Surrogate-model predictions

{"formula": "Zr2Ni(110) on top of hexagonal MoTe2(0001)", "xc": "ML-estimated r2SCAN+rVV10", "remark": "this method failed a lab check: work of separation", "W_sep [J m⁻²]": 1.46}
{"formula": "CaMg2N2(0001) on top of GaS(0001)", "xc": "ML-estimated r2SCAN+rVV10", "W_sep [J m⁻²]": 0.63}
{"formula": "YPt3(100) on top of BaH2(100)", "xc": "ML-estimated r2SCAN+rVV10", "remark": "this method failed a lab check: work of separation", "W_sep [J m⁻²]": 2.42}
{"formula": "Pt(100) on top of ScS(100)", "xc": "ML-estimated r2SCAN+rVV10", "W_sep [J m⁻²]": 3.37}
{"formula": "Ir(001) coating on ZrN(110)", "xc": "ML-estimated r2SCAN+rVV10", "remark": "this method has passed no lab check, and failed one on pairs that react", "W_sep [J m⁻²]": 4.78}
{"formula": "LaGa2(0001) on top of TiC(100)", "xc": "ML-estimated r2SCAN+rVV10", "W_sep [J m⁻²]": 2.19}
{"formula": "I4/mcm Ta5Si3(101) on I4/mmm NbPd3(112)", "xc": "ML-estimated r2SCAN+rVV10", "W_sep [J m⁻²]": 4.21}
{"formula": "Bi(0001) on top of Nb2B3(111)", "xc": "ML-estimated r2SCAN+rVV10", "W_sep [J m⁻²]": 1.47}
{"formula": "P4/mmm TiAlN2(001) [rock salt (100)] on Cmmm Nb5B6(010)", "xc": "ML-estimated r2SCAN+rVV10", "W_sep [J m⁻²]": 3.09}
{"formula": "Mo3Te4(10-11) on top of Mo5Si3(110)", "xc": "ML-estimated r2SCAN+rVV10", "W_sep [J m⁻²]": 2.08}
{"formula": "MnPt(101) on top of GaPO4(0001)", "xc": "ML-estimated r2SCAN+rVV10", "remark": "this method failed a lab check: work of separation", "W_sep [J m⁻²]": 1.81}
{"formula": "Cu(110) on top of Ca3Ti2O7(100)", "xc": "ML-estimated r2SCAN+rVV10", "remark": "this method failed a lab check: work of separation", "W_sep [J m⁻²]": 1.11}
{"formula": "monoclinic MoO2(10-1) on top of ZrH2(101)", "xc": "ML-estimated r2SCAN+rVV10", "W_sep [J m⁻²]": 2.97}
{"formula": "Ca(001) coating on YB2(10−11)", "xc": "ML-estimated r2SCAN+rVV10", "remark": "this method has passed no lab check, and failed one on pairs that react", "W_sep [J m⁻²]": 1.71}
{"formula": "XeF3(11-1) on top of FeAs2(101)", "xc": "ML-estimated r2SCAN+rVV10", "W_sep [J m⁻²]": 2.71}
{"formula": "I4/mmm VNi3(001) on Fm-3m LiBr(100)", "xc": "ML-estimated r2SCAN+rVV10", "remark": "this method failed a lab check: work of separation", "W_sep [J m⁻²]": 0.63}
{"formula": "TiAl(101) coating on ThO2(111)", "xc": "ML-estimated r2SCAN+rVV10", "remark": "this method failed a lab check: a work of adhesion's change between two substrates", "W_sep [J m⁻²]": 1.25}
{"formula": "NiMnSb(100) on top of TaN(11-20) (P-62m)", "xc": "ML-estimated r2SCAN+rVV10", "W_sep [J m⁻²]": 2.6}
{"formula": "Re(0001) coating on TeO2(101)", "xc": "ML-estimated r2SCAN+rVV10", "remark": "this method failed a lab check: a work of adhesion's change between two substrates", "W_sep [J m⁻²]": 1.59}
{"formula": "Ir2P(111) on top of NbRu(111)", "xc": "ML-estimated r2SCAN+rVV10", "W_sep [J m⁻²]": 5.09}
{"formula": "YSi(111) on top of Ti5Te4(110)", "xc": "ML-estimated r2SCAN+rVV10", "W_sep [J m⁻²]": 1.09}
{"formula": "rhombohedral MoS2(0001) on top of wurtzite CuI(10-10)", "xc": "ML-estimated r2SCAN+rVV10", "W_sep [J m⁻²]": 0.24}
{"formula": "Fd-3m Bi2Ru2O7(111) on F-43m ZnS(111)A", "xc": "ML-estimated r2SCAN+rVV10", "remark": "this method failed a lab check: work of separation", "W_sep [J m⁻²]": 1.3}
{"formula": "Li2Te(110) on top of c-BN(110)", "xc": "ML-estimated r2SCAN+rVV10", "W_sep [J m⁻²]": 0.4}
{"formula": "bcc W(100) on top of SnO2(100)", "xc": "ML-estimated r2SCAN+rVV10", "remark": "this method failed a lab check: work of separation", "W_sep [J m⁻²]": 3.88}
{"formula": "bcc W(111) on top of IrO2(100)", "xc": "ML-estimated r2SCAN+rVV10", "W_sep [J m⁻²]": 4.36}
{"formula": "Pm-3m Ba3SnO(100) on P42/mnm IrO2(101)", "xc": "ML-estimated r2SCAN+rVV10", "W_sep [J m⁻²]": 2.46}
{"formula": "tetragonal YSi2(001) on top of FePt(101)", "xc": "ML-estimated r2SCAN+rVV10", "W_sep [J m⁻²]": 3.13}
{"formula": "TiIr3(100) on top of HfSiS(001)", "xc": "ML-estimated r2SCAN+rVV10", "W_sep [J m⁻²]": 2.45}
{"formula": "P-1 Fe3Al2Si3(001) on Fm-3m LuN(100)", "xc": "ML-estimated r2SCAN+rVV10", "W_sep [J m⁻²]": 2.09}
{"formula": "Zn(0001) coating on SnO(001)", "xc": "ML-estimated r2SCAN+rVV10", "remark": "this method failed a lab check: a work of adhesion's change between two substrates", "W_sep [J m⁻²]": 0.41}
{"formula": "AlInN2(110) [wurtzite (10-10)] on top of SrMoO4(101)", "xc": "ML-estimated r2SCAN+rVV10", "W_sep [J m⁻²]": 1.11}